Machine-learning estimates for real and hypothetical materials

Crystal  Space group  Method  Result
BeMgGdKO3F2  P-1  ML-HSE  ε_inf 2.70
Ag3SiF7  Cm  ML-r²SCANh  ε_inf 2.60
Bi2SiO4(SeO4)  I-4  ML-r²SCAN  ε∞ (r2SCAN) 4.82
Co3Yb2O8  C2  ML-r²SCAN+U and HSE06  ε_inf 5.75
WTi2RbCs2F14  P2/c  ML-HSE  ε_inf 2.32
HfGaCdLaO6  Pc  ML-HSE06, on the structure from r²SCANh  high-frequency dielectric constant (HSE06) 4.32
LiScS2  P212121  ML-r²SCAN  ε_inf 6.33
LaZrNbO6  P312  ML-PBE0  ε_inf 4.04
Ag2PuNa6Rb2S13  Cm  ML-HSE  ε_inf 4.73
La2Te3O12  C2/c  ML-r²SCAN  ε∞ (r2SCAN) 3.65
freieslebenite (PbAgSbS3)  -  ML-r²SCAN  ε_inf 10.1
Ag2B6Te3As2O20  P-1  ML-r²SCAN  ε∞ (r2SCAN) 3.41
NiNaK2F6  I4/mmm  ML-HSE  ε_inf 2.22
Sr4As2Te  I-42d  ML-r²SCAN  ε∞ (r2SCAN) 7.32
ZrBa3O5  Pnma  ML-HSE  ε_inf 3.75
Ba4OF6  P63mc  ML-HSE  ε_inf 2.37